formula & symmetry & system & functional & remark & result \\
\hline
Gd7Ir3 & P63mc, hexagonal & - & ML-DFT (r2SCAN) & - & lowest bulk plasmon energy 13 eV \\
Ti2Ni18GeBi3 & R3m, rhombohedral & - & ML-DFT (r2SCAN) & - & DOS at the Fermi level (SOC included) 0.58 per eV per atom \\
K3AcSb2S8 & C2/c, monoclinic & (110) surface plane & ML-r2SCAN+rVV10 & - & E − E_VBM of occupied surface states 0.49 eV \\
Ba3Zr2TiO9 & P-3m1, trigonal & - & ML-DFT (r2SCAN) & - & elastic modulus (E) 261 GPa \\
Ti2VMo & P41212, tetragonal & - & ML-DFT (r2SCAN) & - & reflectivity for light of wavelength 550 nm 56 % \\
Ag4Sr3Sb4 & Immm, orthorhombic & - & ML-r2SCAN+rVV10 & probably metallic, and in good metals electrons carry most of the heat & lower limit of lattice thermal conductivity 0.49 W m-1 K-1 \\
ordered Ta3Te2Mo0.5W1.5Pt8 & C2/m, monoclinic & - & ML-DFT (r2SCAN) & - & interband part of Im ε(ω) at a photon energy of 1 eV 32 \\
LiTiAs & P63/mmc, hexagonal & - & ML-DFT (r2SCAN) & - & magnetization M 0.00 μ_B/atom \\
Y10NiAl3 & P63/mmc, hexagonal & - & ML-DFT (r2SCAN) & - & plasmonic quality factor −ε1/ε2 at 633 nm 0.1 \\
ZrAgSb2 & Pmmn & - & ML-DFT (r2SCAN) & - & solar absorptance of an opaque sample 45 % \\
La5Nd3Ni5B12As & P-6, hexagonal & - & ML-DFT (r2SCAN) & 4f moments left out & transport spin polarisation 5 % \\
SrMg3IrO6 & C2 & - & ML-DFT (r2SCAN) & - & estimated hydrostatic deformation potential of the lowest direct gap (dE/d ln V) 0.8 eV \\
AgPSCl2 & Cmcm, orthorhombic & - & ML-r2SCAN shifted to the HSE06 gap + SOC & - & direct-transition absorption onset at α = 10 × 10⁴ cm⁻¹ 3.1 eV \\
Ba2MnB6O12 & R-3, rhombohedral & - & ML-r2SCAN+U & - & vibrational Helmholtz free energy at 600 K 9 meV atom⁻¹ \\
Sr2MnMg3 & P63/mmc, hexagonal & - & ML-DFT (r2SCAN) & - & interband part of Im ε(ω) at a photon energy of 1.5 eV 15 \\
film of I-4 ZnIn2Se4(100) on Imm2 SrSi6N8(010) & - & - & ML-r2SCAN+rVV10 & - & shortest film–substrate distance 2.1 Å \\
ScSrCu & P-62m, hexagonal & - & ML-DFT (r2SCAN) & - & interband part of Im ε(ω) at a photon energy of 1 eV 30 \\
Na4Sr3Sb4 & Immm & - & ML-r2SCAN+rVV10 & - & energy width ΔE of the hyperbolic window 0.05 eV \\
C18H30P4O8W2 & P-1 & - & ML-r2SCAN+rVV10 shifted to the HSE06 gap & - & long-wavelength limit of the optical refractive index n∞ 1.8 \\
MoSnO3 & R-3, rhombohedral & at 300 K & ML-r2SCAN+rVV10 & - & κ_lat 17 W m-1 K-1 \\
Nd2FeGe2 & P4/mbm, tetragonal & - & ML-DFT (r2SCAN) & - & reflectivity at the bottom of the spectral dip 43 % \\
Y2Be2O5 & C2/c, monoclinic & at 300 K & ML-DFT (r2SCAN) & - & median relaxation time τ of the heat carriers 2.3 ps \\
Ca2Al15Co3PRh9 & Pbam & - & ML-DFT (r2SCAN) & - & interband part of Im ε(ω) at a photon energy of 1.25 eV 27 \\
H11C9I2NO5 & R3c & - & ML-r2SCAN+rVV10 shifted to the HSE06 gap & - & α_dir(589 nm) 0 per μm \\